Approximate values: calculated results with some random noise added.

For the electron barrier from the lower sheet into the upper of a vertical ZrNI/MoxW1−xS2 (x = 0.75) heterostructure of monolayers, approximate r2SCAN+rVV10 with HSE06 band edges yields -0.2 eV.
We report the approximate r2SCAN+rVV10 with HSE06 band edges valence offset (film less substrate) for a hexagonal SrAgP (10-12)/tetragonal Ca4As2O (001) junction as about 1.2 eV.
Density functional theory with approximate HSE06 hybrid DFT puts the transition level below conduction band (+2/0) for Hf on Ge's site next to a vacancy of O in alpha-quartz GeO2 (P3121) at about 2.23 eV.
In approximate dielectric-dependent hybrid with spin–orbit coupling, the electron barrier from the first layer into the second associated with the SrZrO3/La0.5Bi0.5Sc0.75Lu0.25O3 heterojunction, pseudomorphic on LaScO3(001) (remark: this method failed a lab check: barrier for electrons) is about -0.89 eV.
As for cubic CsPbBr3 (100) on tetragonal AlGaAs2 (100) [zincblende (110)], the work of separation with approximate r2SCAN+rVV10 comes out at about 1.1 J/m².
For an interstitial F atom at the GaAs-on-Ge(110) interface (1.46×10¹⁴ atoms/cm²), the energy relative to the main interface site (as an interstitial, in the interface) at the approximate r2SCAN meta-GGA level of theory is -0.02 eV.
With exchange and correlation described by approximate HSE06 hybrid DFT, the metastable transition level below conduction band (+2/+1) for a defect pair of O replacing N and H at an interstitial site in w-AlN is about 2.12 eV.
We consider Sc substituting for Al or Ga at the Al0.5Ga0.5As/GaAs(001) interface (1.56×10¹⁴ atoms/cm²), for which the approximate HSE06 hybrid DFT segregation energy (from the interior of GaAs) is about -0.01 eV.
If you need the unrelaxed work of separation for the interface between crystalline Ni3Al and a-HfO2, with 7 O/nm² at the interface (remark: a learned potential made the glass), approximate r2SCAN meta-GGA gives about 3.59 J/m².
Our approximate HSE06 hybrid DFT estimate of the segregation energy (from the interior of Ge) for P_Ge at the GaAs/Ge(001) heterointerface (1.55×10¹⁴ atoms/cm²) is about -0.1 eV.
Here the free energy of segregation to grain boundaries for Ca in Ni at 550 K is given by approximate r2SCAN meta-GGA as about -1.6 eV.
Approximate r2SCAN+rVV10 with HSE06 band edges predicts the valence offset (film less substrate) for a cubic LiCl (100)/tetragonal CuGaS2 (110) junction to be about -2.7 eV.
As for a vertical WSi2N4/In2Se3-oct heterostructure of monolayers (remark: this method failed a lab check: barrier for holes), the hole barrier from the lower sheet into the upper with approximate r2SCAN+rVV10 with HSE06 band edges comes out at about -0.88 eV.
Approximate r2SCAN+rVV10 with HSE06 band edges | a SiO2 (101) [I-42d]/hexagonal MoSe2 (0001) junction | conduction offset (film less substrate) | 3.15 eV
